# Machine-learning estimates for known or invented materials

ML-r2SCAN meta-GGA run on Rh₃ZnGa₂ (No. 123) finished: shear modulus = 96 GPa
ML-r2SCAN meta-GGA run on (110) GdNiGe surface (No. 62) finished: adsorption energy of N by r2SCAN = -1.14 eV
ML-r2SCAN+rVV10 run on marcasite-type OsSb₂(101)/rock-salt MgO(100) stack, fit 2 (remark: this method failed a lab check) finished: work of separation = 0.59 J/m²
ML-HSE06 hybrid DFT run on (112̄0) CsMgBr₃ surface (No. 194), from the bulk band edges finished: ionization potential = 7.39 eV
ML-r2SCAN meta-GGA run on AlIn3I6 (I4/mmm) finished: shear modulus = 5.1 GPa
ML-r2SCAN meta-GGA run on WMo₃₅As₁₉ (No. 8) finished: shear modulus = 92 GPa
ML-r2SCAN with HSE06 band edges run on Ga₄AsP₃ (No. 215), C incorporated on the Ga sublattice (CGa), optimal growth conditions for forming the defect (remark: further charges may be stable) finished: formation energy with Fermi level in mid gap = 2.87 eV
ML-r2SCAN+rVV10 with HSE06 band edges run on Ag₂CdGeTe₂Se₂ (No. 5), Fe incorporated on the Ge sublattice (FeGe), optimal growth conditions for forming the defect (remark: further charges may be stable) finished: formation energy with Fermi level in mid gap = 0.90 eV